{"compound": "Cu2ZrS3", "space_group": "C2/m", "method": "ML-r²SCAN + SOC", "k-linear spin-splitting coefficient of the valence band [eV Å]": 0.0000}
{"compound": "Tl2Cd(SeO3)2", "space_group": "R-3m", "method": "ML-r²SCAN + SOC", "k-linear spin-splitting coefficient of the valence band [eV Å]": 0.0000}